ML-r2SCAN gives Mg4RhCu [I422] a bulk modulus B0 of 70 GPa. ML-r2SCAN with HSE06 band edges gives the Fe_Co defect in lanthanum cobalt aluminum oxide (La2CoAlO6) [#148] (in the growth limit that most favours this defect) (remark: further charges may be stable) a defect formation energy with EF halfway between the VBM and CBM of 0.4 eV. ML-r2SCAN predicts that Ag2 Mg1 S2 Si1 Te2 [#5] has a bulk modulus B0 of 49 GPa. an ML model of a dielectric-dependent hybrid + SOC predicts that the β-AlGaO3/β-(AlxGa1−x)2O3 (x = 0.75) interface grown on β-Ga2O3(−201) (remark: this method failed a lab check) has a hole barrier from the first layer into the second layer of 0.2 eV.